crystal	theory	unrelaxed interfacial cleavage energy [J/m^2]
1L-arsenene in contact with Nb(110)	ML-r²SCAN+rVV10	2.8
1L-GaTe in contact with In(101)	ML-r²SCAN+rVV10	0.3
monolayer PtS2 on 1T-TaS2	ML-r²SCAN+rVV10	0.3
1L-SnS in contact with HfN(100)	ML-r²SCAN+rVV10	1.9
1L-HfSe2 in contact with NbC(100)	ML-r²SCAN+rVV10	0.8
monolayer Bi2Se3 on Zn(10-10)	ML-r²SCAN+rVV10	0.4
1L-PbI2 in contact with Ru(10-10)	ML-r²SCAN+rVV10	1.0
monolayer phosphorene on TiN(100)	ML-r²SCAN+rVV10	0.9
monolayer PdS2 on CoSi2(111)	ML-r²SCAN+rVV10	1.1
1L-MoSSe (S side down) in contact with Fe(100)	ML-r²SCAN+rVV10	1.8
1L-PdS2 in contact with ZrSiTe	ML-r²SCAN+rVV10	0.3
1L-WSSe (S side down) in contact with IrO2(110)	ML-r²SCAN+rVV10	0.5
1L-BiOCl in contact with NbN(100)	ML-r²SCAN+rVV10	0.8
monolayer ZrSe3 on Au(100)	ML-r²SCAN+rVV10	1.0
1L-PtSe2 in contact with TaSe2	ML-r²SCAN+rVV10	0.3
1L-WSe2 in contact with VSe2	ML-r²SCAN+rVV10	0.3
1L-MoSe2 in contact with In(001)	ML-r²SCAN+rVV10	0.4
1L-PbI2 in contact with NiSi2(110)	ML-r²SCAN+rVV10	0.3
1L-ZrS2 in contact with Cu(110)	ML-r²SCAN+rVV10	1.3
1L-MoSi2N4 in contact with Cu(111)	ML-r²SCAN+rVV10	0.4
1L-PbI2 in contact with CoSi2(111)	ML-r²SCAN+rVV10	0.2
1L-WSi2N4 in contact with Rh(111)	ML-r²SCAN+rVV10	0.5
1L-WSe2 in contact with Ni(111)	ML-r²SCAN+rVV10	1.1
1L-GaTe in contact with PdBi2	ML-r²SCAN+rVV10	0.3